| compound | symmetry | method | result |
|---|---|---|---|
| SrLa3In2Co4 | C2/c | ML-r²SCAN | interband contribution to ε_2 at 0.75 eV 38.0 |
| MgTl2GeS4 | No. 121 | ML-r2SCAN+rVV10 | density-of-states mass of conduction electrons 0.51 m₀ |